Machine-learning estimates, not calculations

estimated r2SCAN+rVV10 gives the Co2B (110) (I4/mcm)/MgB2 (0001) (P6/mmm) interface a work of separation (WoS) of 5.26 J/m2.